Estimated by a model fitted to DFT

We ran ML-estimated r2SCAN+rVV10 on B2 TiRe(110)/hexagonal Sr(10-11) and found that its work of separation per unit area is 2 J/m².

We ran ML-estimated r2SCAN+rVV10 on antifluorite Na2Te(111)/tetragonal Cu2ZnSiTe4(110) and found that its work of separation per unit area is 0.4 J/m².

We ran ML-estimated r2SCAN+rVV10 on tetragonal Cr5B3(101)/tetragonal LaCuOS(001) (remark: this method failed a lab check: work of separation) and found that its work of separation per unit area is 2.8 J/m².

When an Os(0001)/Sr-ended SrHfO3(101) stack is calculated with ML-estimated r2SCAN+rVV10 (remark: this method failed a lab check: a work of adhesion's change between two substrates), the interface separation energy is 0.9 J/m².

When bcc V(100)/cubic V3Sb(100) is calculated with ML-estimated r2SCAN+rVV10, the work of separation per unit area is 4.4 J/m².

When hexagonal Cd(0001)/cubic BP(110) is calculated with ML-estimated r2SCAN+rVV10 (remark: this method failed a lab check: work of separation), the work of separation per unit area is 1 J/m².

We ran ML-estimated r2SCAN+rVV10 on a Pt(111)/BeAl2O4(100) stack (remark: this method failed a lab check: a work of adhesion's change between two substrates) and found that its interface separation energy is 1.5 J/m².

When cubic TaN(100)/monoclinic Ag2SiS3(001) is calculated with ML-estimated r2SCAN+rVV10 (remark: this method failed a lab check: work of separation), the work of separation per unit area is 0.8 J/m².

We ran ML-estimated r2SCAN+rVV10 on Pnma PdSi(011) on Pnma PtGe(011) and found that its work of separation per unit area is 2.7 J/m².

When CsCl-type LiTl(110)/fcc Al(100) is calculated with ML-estimated r2SCAN+rVV10, the work of separation per unit area is 1.4 J/m².

When a Hf(0001)/KTaO3(110) stack is calculated with ML-estimated r2SCAN+rVV10 (remark: this method failed a lab check: a work of adhesion's change between two substrates), the interface separation energy is 2.3 J/m².

When fcc Ni(111)/tetragonal CuAlSe2(101) is calculated with ML-estimated r2SCAN+rVV10 (remark: this method failed a lab check: work of separation), the work of separation per unit area is 1.7 J/m².

When monoclinic Ta2O5(110)/cubic BP(110) is calculated with ML-estimated r2SCAN+rVV10, the work of separation per unit area is 0.8 J/m².

We ran ML-estimated r2SCAN+rVV10 on orthorhombic ScGe(010)/cubic Nb3Ge(111) and found that its work of separation per unit area is 2.8 J/m².

When δ-NbN(100)/cubic Nb3Al2C(100) is calculated with ML-estimated r2SCAN+rVV10, the work of separation per unit area is 3.5 J/m².

When tetragonal Ni3P(110)/AlB2-type ThNi2(0001) is calculated with ML-estimated r2SCAN+rVV10, the work of separation per unit area is 3.5 J/m².